Within ML-PBEsol+SOC, TiN in Fm-3m is found to have an electron-phonon resistivity at 300 K of 14 micro-ohm cm.
Within ML-r2SCAN, HfZr4Ti4 in P4_322 is found to have a predicted band gap E_g of 0.0 eV.
La2Sc2Si4S7O7 in P-1 was studied in ML-r²SCAN+rVV10, where its shear modulus G equals 37 GPa.
ScSiV2 in Fm-3m was studied in ML-PBEsol, where its shear modulus G equals 43 GPa.
Ni migration by the interstitial mechanism in NiAl2O4 in Pnma (charge: 3, path: the easiest) was studied in ML-r²SCAN+U on a learned potential's paths, where its migration barrier equals 1.0 eV.
cubic TaN(100)/cubic YPd3(111) was studied in ML-r²SCAN+rVV10 (remark: this method failed a lab check), where its work of separation W_sep equals 2.6 J/m².
a film of rhombohedral KNdS2(10-14) on tetragonal Cu2CdSiTe4(103) was studied in ML-r²SCAN+rVV10 with HSE06 band edges (remark: 4f levels left out), where its valence band offset ΔE_v (positive if lower in Cu2CdSiTe4) equals -1.4 eV.
Within ML-r2SCAN, Ta2Pt9Al(112) in P4/mmm is found to have a work function φ of 5.2 eV.